Crystal, Symmetry, System, Theory, Remark, Result
Li3Na21S24Sb8, Pmm2, temperature: 300, ML-r2SCAN meta-GGA, -, "isotope-pure κph at T = 300 K, averaged over directions (BTE, r2SCAN) 0.77 W m-1 K-1"
Hf3O8Zr, P-1, substitutional Cl on the O site, ML-HSE06 hybrid DFT, further charges may be stable, (0/+1) donor level above the valence band 4.84 eV
Cr4GaInN2, P-6m2, -, ML-r2SCAN meta-GGA, -, estimated band gap 0.00 eV
"junction between In0.1875Al0.8125As and AlAs, (001) orientation, at the in-plane lattice constant of Si0.59Ge0.41", -, -, ML-HSE06 + SOC, this method failed a lab check, conduction-band offset (AlAs minus In0.1875Al0.8125As) -0.03 eV
BaMg17Y, R3m, -, ML-DFT-LDA, -, G-modulus 25.3 GPa
AgHfSe6Ti2, I4/mmm, -, ML-r2SCAN meta-GGA, without LO-TO splitting, highest Γ-point phonon frequency 270 cm^-1
N6Sc2Ti3, C2/m, (131) face, ML-r2SCAN meta-GGA, -, valence band maximum below the vacuum level 4.42 eV
GeNb6Sb, Pm-3, (201) face, ML-r2SCAN meta-GGA, -, γ_surf 2.08 J/m²
bcc lanthanum metal, -, isolated Sb impurity, ML-r2SCAN meta-GGA, -, dissolution energy from the elemental solute -2.42 eV
amorphous Zr0.6Sc0.4O1.8 gate dielectric on 1L MoTe2, -, -, ML-r2SCAN with hybrid band edges, a learned potential made the glass; this method failed a lab check, conduction-band offset (Zr0.6Sc0.4O1.8 minus MoTe2) 1.70 eV
AsC3Ti4, P6_3/mmc, -, ML-r2SCAN meta-GGA, -, enthalpy of formation -0.98 eV atom⁻¹
Ge7La6Ni16, Fm-3m, -, "ML-r2SCAN, quasi-harmonic to first order", -, r2SCAN-calculated average linear thermal expansivity at T = 300 K 14.2 ppm/K